{"compound": "CaNi4Mg", "space_group": "P-6m2", "method": "ML-r²SCAN", "heat of formation [eV/atom]": -0.11}
{"compound": "Ni13Ge2(001)", "space_group": "C2/m", "method": "ML-r²SCAN", "surface energy [J/m2]": 2.09}
{"compound": "Ca3SeS2", "space_group": "Immm", "method": "ML-r²SCAN", "bulk modulus B_0 [GPa]": 58}
{"compound": "Sr2ZrF8", "space_group": "C2/m", "method": "ML-r2SCAN+rVV10", "direction-averaged coefficient of linear thermal expansion (CLTE) at 300 K [ppm/K]": 16.1}
{"compound": "SrZnPF", "space_group": "P4/nmm", "system": "at 300 K", "method": "ML-r²SCAN", "phonon thermal conductivity of the isotopically pure crystal [W m-1 K-1]": 6.0}
{"compound": "Fe13Ge3", "space_group": "Pm-3m", "system": "Fe and Ge on each other's sites, charge: 0", "method": "ML-r²SCAN", "total energy change on exchanging the positions of two nearby atoms [eV]": -0.04}
{"compound": "Y12Si2GeSb6Se3", "space_group": "P-1", "method": "ML-r2SCAN+rVV10", "plasma frequency ω_p [eV]": 2.42}
{"compound": "non-crystalline tin-arsenic-tellurium (24 at.% Sn, 52 at.% As and 24 at.% Te)", "method": "ML-r2SCAN with HSE06's shift", "remark": "a learned potential made the glass; this method failed a lab check", "predicted E_g (Tauc) [eV]": 0.31}
{"compound": "Ca7Ag3As14Pd9Ru2", "space_group": "P-1", "method": "ML-r²SCAN", "resistivity ρ at 300 K [μΩ·cm]": 90}
{"compound": "MgS0.4375Se0.375Te0.1875/Hg0.0625Zn0.25Cd0.6875S0.0625Se0.9375, coherently strained to (001)-oriented InP", "method": "ML-HSE06 + SOC", "remark": "this method failed a lab check", "conduction band discontinuity ΔE_c (positive if higher in Hg0.0625Zn0.25Cd0.6875S0.0625Se0.9375) [eV]": -1.29}
{"compound": "Nb2MgS6 bilayer", "method": "ML-r2SCAN+rVV10", "remark": "this method failed a lab check", "W_sep [J/m2]": 0.303}
{"compound": "Be4ZnCd3Si8As16", "space_group": "Cm", "system": "Va_Si center, in the growth that favours it most", "method": "ML-r2SCAN with HSE06 band edges", "remark": "further charges may be stable", "ΔH_f (E_F = E_VBM + E_g/2) [eV]": 1.57}
{"compound": "CdI2-type palladium ditelluride (0001) deposited on orthorhombic LaRh (010)", "method": "ML-r2SCAN+rVV10", "remark": "this method failed a lab check", "ideal work of separation [J/m2]": 1.72}
{"compound": "Zn2PtO4", "space_group": "Imma", "method": "ML-r2SCAN+rVV10", "conduction-band effective mass [m₀]": 0.57}
{"compound": "CdCl2·2H2O", "space_group": "C2/m", "method": "ML-r2SCAN+rVV10", "m_h* [m₀]": 1.95}
{"compound": "TiP2Pb2O8", "space_group": "P-1", "method": "ML-r²SCAN", "remark": "without LO-TO splitting", "highest-frequency Γ mode without LO–TO splitting [1/cm]": 1116}